ML-r²SCANh predicts that CuYO2 (P63/mmc) (remark: without LO-TO splitting) has a highest zone-center phonon of 737 cm-1.